Source of all values: a machine-learned model estimating the named method's output, not calculations or measurements. Some random noise has been added.

Method: ML-predicted r2SCAN; property: relaxed separation energy per unit area; structure: a film of Ti(0001) on Al-ended 211 MAX-type Ti2AlC(0001) with N at 0.86 monolayer coverage at the interface (remark: not checked against measurements); value: 1.6 J/m2.
If ML-predicted HSE06 is used for a defect pair in fluorite CeO2 with one Zn atom in an interstitial position next to Ta on the Ce sublattice, the resulting association energy (energy released on pairing, with all species neutral) is about 1.5 eV.
ML-predicted HSE06 puts the binding energy (neutral pair relative to its separate neutral parts, positive if bound) for the Ta_i defect and P substituting for N in adjacent positions in the AlN (P63mc) lattice at 1.46 eV.
For a complex of a single In atom replacing Ge and a substitutional Ga atom at nearest-neighbour separation in Ge (Fd-3m), the neutral-state binding energy expected from ML-predicted HSE06 is 0.19 eV.
In this work, the film-substrate work of separation (including relaxation, with the impurity remaining on the surface where it is more stable) for an overlayer of Ag(111) on N-ended ε-Fe2N-type Ta2N(11-21) with Zr at an areal density of 6.9 nm^-2 at the buried interface (remark: this method has passed no lab check, and failed one on pairs that react) at the ML-predicted r2SCAN+rVV10 level is 2.56 J/m².
The ML-predicted HSE06 number for the neutral-pair binding energy (positive when the pair is more stable than its separate neutral parts) of a defect pair in rutile SnO2 with the F interstitial next to Te substituting for O is about 2.0 eV.
For reference, the ML-predicted r2SCAN dopant segregation energy (best interface site relative to the semiconductor interior, negative if the interface is preferred) for an extra Pt atom between lattice sites at the interface of Ge(001) with an overlayer of NbIr3 (remark: an idealized interface) is -0.9 eV.
Based on ML-predicted HSE06, the binding energy (energy released when two neutral defects form a neutral pair) for a pair of adjacent defects in germanium comprising the Si_Ge substitutional defect and the Fe_i defect is estimated at 0.4 eV.
